crystal; space group; theory; birefringence value (Δn) at λ = 589 nm
ordered Mg₀.₅Zn₀.₅SiSb₂; No. 82; ML-r²SCAN shifted to the HSE06 gap; 0.124
ordered W₀.₇₅Mo₀.₂₅Se₀.₅S₁.₅; No. 187; ML-r²SCAN shifted to the HSE06 gap+SOC; 1.31
Sm2GeMoO8; I-4; ML-r²SCAN shifted to the HSE06 gap; 0.076
Cl8 Mn1 Pb1 Tl2 V1; No. 2; ML-r²SCAN+U+rVV10 shifted to the HSE06 gap; 0.077
Cs1 Ni1 O8 S2; No. 12; ML-r²SCAN+U shifted to the HSE06 gap; 0.95
O7 Si2 V2; No. 1; ML-r²SCAN+U shifted to the HSE06 gap; 0.135
Cs2K2ZnSb2; R-3m; ML-r²SCAN+rVV10 shifted to the HSE06 gap; 1.22
Ba2 La1 O6 V1; No. 14; ML-r²SCAN+U shifted to the HSE06 gap; 0.0164
H4 N13 P6 Sn1 Y1; No. 11; ML-r²SCAN shifted to the HSE06 gap+SOC; 0.065
C2 O6 Sr1; No. 149; ML-r²SCAN shifted to the HSE06 gap; 0.252
Hg1 Mg1 O4 Pt1; No. 123; ML-r²SCAN shifted to the HSE06 gap; 0.172
Rb3Ca2PuO6; C2/m; ML-r²SCAN+U shifted to the HSE06 gap; 0.058